Output of a DFT surrogate for possibly hypothetical materials (not calculations).

ML-r2SCAN+rVV10 run on a-Si₅₆C₁₇O₁₁H₁₆ (at.%, density 2.481 g/cm³) (remark: a learned potential made the glass) finished: Young's modulus (Y) = 137 GPa
ML-r2SCAN run on amorphous Co84P12Fe4 (remark: a learned potential made the glass; the modulus is about 15% above a fully relaxed glass's) finished: Young's modulus (Y) = 158 GPa
ML-r2SCAN+rVV10 run on a-(WO₃)₀.₇₅₈(La₂O₃)₀.₂₄₂ (remark: a learned potential made the glass) finished: Young's modulus (Y) = 46.2 GPa
ML-r2SCAN+rVV10 run on a-(Nb₂O₅)₀.₅₇₇(Al₂O₃)₀.₂₂₅(SiO₂)₀.₁₉₈ (remark: a learned potential made the glass) finished: Young's modulus (Y) = 74 GPa
ML-r2SCAN+rVV10 run on a-(ZnO)₀.₄₁₇(GeO₂)₀.₃₉₃(In₂O₃)₀.₁₉ (remark: a learned potential made the glass) finished: Young's modulus (Y) = 90 GPa
ML-r2SCAN+rVV10 run on amorphous Al78In17B5 oxynitride with 50% N (remark: a learned potential made the glass) finished: Young's modulus (Y) = 170 GPa
ML-r2SCAN+rVV10 run on a-Ge₆P₉Te₈₅ (at.%) (remark: a learned potential made the glass) finished: Young's modulus (Y) = 19.4 GPa
ML-r2SCAN+rVV10 run on a-Sn₁₃Ge₂₂Sb₁₈Se₄₇ (at.%) (remark: a learned potential made the glass) finished: Young's modulus (Y) = 27.2 GPa